Estimates for ideal, clean interfaces

{"compound": "YCrO3(001) (Pnma)/YAlO3(001) (Pnma) junction", "method": "surrogate r²SCAN+rVV10", "interfacial work of separation [J/m2]": 3.8}
{"compound": "Co2MnSn(110) (Fm-3m)/CrB(111) (Cmcm) junction", "method": "surrogate r²SCAN+rVV10", "interfacial work of separation [J/m2]": 4.1}
{"compound": "Im-3m K(111) on Pm-3m Ba3SnO(111)", "method": "surrogate r²SCAN+rVV10", "interfacial work of separation [J/m2]": 0.6}
{"compound": "Cu2ZnSiTe4(001) (I-42m)/LaOF(100) (P4/nmm) junction", "method": "surrogate r²SCAN+rVV10", "interfacial work of separation [J/m2]": 0.8}
{"compound": "R-3c Zr3O(0001) on Im-3m Na(111)", "method": "surrogate r²SCAN+rVV10", "interfacial work of separation [J/m2]": 1.3}
{"compound": "Nb3Se4(11-20) (P6_3/m)/Cu(110) (Fm-3m) junction", "method": "surrogate r²SCAN+rVV10", "interfacial work of separation [J/m2]": 1.3}
{"compound": "PtCoO2(0001) (R-3m)/Zr(0001) (P6_3/mmc) junction", "method": "surrogate r²SCAN+rVV10", "interfacial work of separation [J/m2]": 7}
{"compound": "ZrIr3(111) (Pm-3m)/Rh(100) (Fm-3m) junction", "method": "surrogate r²SCAN+rVV10", "interfacial work of separation [J/m2]": 5.2}
{"compound": "KMgF3(110) (Pm-3m)/Rb2PtCl6(110) (Fm-3m) junction", "method": "surrogate r²SCAN+rVV10", "interfacial work of separation [J/m2]": 0.4}
{"compound": "SrTiO3(100) (Pm-3m)/SnO(001) (P4/nmm) junction", "method": "surrogate r²SCAN+rVV10", "interfacial work of separation [J/m2]": 0.5}
{"compound": "PdCu3(110) (Pm-3m)/Ta6S(100) (C2/c) junction", "method": "surrogate r²SCAN+rVV10", "interfacial work of separation [J/m2]": 3.7}
{"compound": "Ta(110) in contact with Na2O(110) (antifluorite structure)", "method": "surrogate r²SCAN+rVV10", "remark": "this method failed a lab check: a work of adhesion's change between two substrates", "interfacial work of separation [J/m2]": 1.9}